Surrogate-model predictions

| Formula | Symmetry | Case | Theory | Result |
|---|---|---|---|---|
| ZnSe | - | +2 state of Ti on interstitial sites, zinc-blende | estimated HSE06 | migration barrier 1.28 eV |
| SiC | - | Sn_C + V_C complex with charge -2, 4H | ML-estimated HSE06 | migration enthalpy 4.33 eV |
| Sc2O3 | Ia-3 | +1 state of vacancy-mediated Mn_Sc (V_Sc partner), bixbyite | ML-estimated r2SCAN | long-range migration barrier 3.04 eV |
| GeO2 | - | diffusing B interstitials, q = +3, α-quartz | ML-HSE06 | migration barrier 0.78 eV |
| Al2O3 | R-3c | migration of interstitial S, corundum, charge 0 | ML-r2SCAN | migration barrier 1.5 eV |
| ZrO2 | P42/nmc | interstitial Ta atom, q = +1, tetragonal | ML-predicted r2SCAN | migration barrier 1.84 eV |
| LiTaO3 | R3c | Fe migration by the interstitial mechanism, rhombohedral, charge +1 | ML-r2SCAN | migration enthalpy 1.3 eV |
| bulk 2H-WS2 | - | diffusing Cr interstitials with charge 0 | ML-predicted r2SCAN | migration energy 1.12 eV |
| SiO2 | P3221 | diffusing H interstitials [-1], α-quartz | ML-predicted r2SCAN | energy barrier for diffusion (excluding formation) 0.83 eV |
| GaAs | F-43m | Bi interstitial carrying total charge +3, zinc-blende | ML-predicted HSE06 | migration barrier 1.59 eV |
| YOF | - | interstitial Ti atom [0], rhombohedral | ML-estimated HSE06 | migration barrier 1.65 eV |
| BAs | - | diffusing Ti interstitials carrying total charge +2, zinc-blende | surrogate r2SCAN | migration enthalpy 1.78 eV |
| TaC | Fm-3m | C-site Al with an adjacent C vacancy, rock-salt | surrogate r2SCAN | migration enthalpy 4.25 eV |
| Y3Al5O12 | Ia-3d | Te migration by the vacancy mechanism, garnet, on O's site, paired with a vacancy of O, charge 0 | surrogate r2SCAN | migration barrier 3.62 eV |
| C | Fd-3m | vacancy-mediated Ru diffusion, diamond-cubic, on C's site, paired with a vacancy of C, charge -2 | ML-predicted HSE06 | migration barrier 7.87 eV |
| SiGe | F-43m | mobile interstitial Cr with charge 0, ordered zinc-blende | ML-estimated HSE06 | migration enthalpy 0.76 eV |